K2CuCl4 (Pnma) by ML-r²SCAN+rVV10 shifted to the HSE06 gap → Δn(589 nm) 0.142
Lu$_2$O$_2$Se (P$\bar{3}$m1), for T = 300 K by ML-DFT-r2SCAN → C$_V$/V 2.20 MJ/(m³ K)
Sc4Pb3 (R-3m) by ML-DFT-r2SCAN → density 7.50 g/cm3
junction between In$_x$Ga$_{1-x}$As (x = 0.5) and In$_{0.25}$Al$_{0.625}$Ga$_{0.125}$As$_{0.1875}$P$_{0.8125}$ on a (001) GaP substrate by ML-HSE06 + spin-orbit coupling → predicted energy gap of In$_{0.5}$Ga$_{0.5}$As 0.74 eV